Approximate values from a learned model for materials that may not exist (not calculations)

ML-r2SCAN predicts that Ag3V (P-6m2, No. 187) has a cohesive energy (E_coh) of 3.25 eV/atom.

ML-HSE06 with spin–orbit coupling gives the In0.5Ga0.5As0.9375Sb0.0625–AlSb heterointerface, pseudomorphic on GaSb(110) an estimated band gap Eg of AlSb of 1.41 eV.

ML-r2SCAN predicts that Pt4PdTi2Ba2C3 (R-3m, No. 166) has a tensile modulus of 124 GPa.

ML-r²SCAN+rVV10 predicts that Pm-3m ScRh3(100) on I4/mcm CuAl2(101) has a contact potential Vc of 0.33 eV.

ML-r2SCAN predicts that ScNaPo2 (R-3m, No. 166) has a tensile modulus of 49.6 GPa.

ML-r²SCAN+rVV10 predicts that SnHgCu2Te2Se2 (Fmm2, No. 42) has a F_vib including zero-point energy at 200 K of -16.2 meV per atom.

ML-r²SCAN+rVV10 gives a film of I4/mmm In(110) on Immm Li2PdO2(001) a shortest nearest-neighbor distance across the interface of 2.37 Å.

ML-r2SCAN gives Y3MnO (Cmcm) an Im ε_inter at ħω = 3 eV of 7.50.